Estimates only: a machine-learned model predicted what each named method would give, and no value below is a calculation or measurement. Some random noise has been added.

With ML-estimated HSE06, the binding energy (drop in energy from two distant neutral defects to one neutral pair) for the Al vacancy paired with Pd occupying one Al site at nearest-neighbour distance in LaAlO3 is 1.45 eV.
The ML-estimated r2SCAN value of the interface segregation energy (referenced to the dopant inside the semiconductor, negative if the best interface site attracts it) for the Pt2Si/Si(110) heterointerface hosting Sb at a site normally held by Si (remark: an idealized interface) is -1.28 eV.
The ML-estimated r2SCAN+rVV10 value of the relaxed separation work for the Pt3Sn(111)/quartz-type SiO2(0001) junction incorporating 1.1e15 atoms/cm² of Mg (remark: this method failed a lab check: a work of adhesion's change between two substrates) is 0.46 J/m2.
The value we adopt for the ML-estimated r2SCAN work of separation after relaxation of Sn(100) bonded to α-MoB-type WB(110) with a sheet density of 1.1e15 H atoms per cm² in between (remark: not checked against measurements) is about 0.7 J/m2.
For the neutral-state binding energy for a pair of adjacent defects in rhombohedral LaAlO3 comprising the N_i defect and the Au-on-La substitution, the ML-estimated HSE06 value is about 1.58 eV.
The entry for N substituting for Ge at the interface of Ge(111) with an overlayer of Bi (remark: an idealized interface) records the ML-estimated r2SCAN segregation energy (final minus initial energy as the dopant leaves the semiconductor interior for the best interface site) as -0.7 eV.
Property: work of adhesion (energy per area to part the interface into relaxed surfaces, leaving the impurity where the energy is lower); system: an interface holding 7.8e14 atoms/cm² of Cr between Cr(110) and WB(112) (α-MoB structure) (remark: this method has passed no lab check, and failed one on pairs that react); ML-estimated r2SCAN+rVV10 value: 3.4 J/m².
The short answer is that the ML-estimated HSE06 trapping energy (energy released when the neutral cluster binds one more neutral interstitial) for interstitial Cr trapped by a dopant-vacancy complex of composition Sn3V in silicon is 2.1 eV.
Our ML-estimated HSE06 estimate of the pair binding energy for interstitial Cr captured by the V_Ge defect in SiGe, ordered as zinc blende (the real alloy is random) (remark: all defects neutral) is 2.4 eV.
With exchange and correlation described by ML-estimated r2SCAN+rVV10, the relaxed work of separation (impurity left on the energetically preferred surface) for a film of Au(001) on rock salt-type NaCl(110) with Al at an areal density of 6.1 nm^-2 at the interface (remark: this method failed a lab check: a work of adhesion's change between two substrates) is 0.75 J/m².
The table lists the ML-estimated HSE06 defect-defect binding energy for a single W vacancy with the Li interstitial as its nearest neighbour in WS2 (P63/mmc) (remark: all defects neutral) as 1.9 eV.
When an interstitial W atom as a nearest neighbour of the Fe interstitial in zinc-blende CdTe is treated with ML-estimated HSE06, the neutral-pair binding energy (positive when the pair is more stable than its separate neutral parts) is 3.3 eV.
The predicted segregation energy (dopant energy at the best interface site minus that inside the semiconductor) for a single Ti interstitial sitting between the LaGa2 (relaxed from COD 8101139) film and the Si(001) surface (remark: an idealized interface), using ML-estimated r2SCAN, is -1.39 eV.
In the ML-estimated HSE06 description of O on the Ge sublattice paired with Ni at a site normally held by Ge at nearest-neighbour distance in SiGe, ordered as zinc blende (the real alloy is random), the complex binding energy (sum of the two neutral formation energies minus that of the neutral pair) is 0.66 eV.
